formula & symmetry & functional & predicted band gap [eV] \\
\hline
Ge$_{6}$La$_{2}$N$_{11}$Y & P4bm, No. 100 & ML-HSE06 & 4.03 \\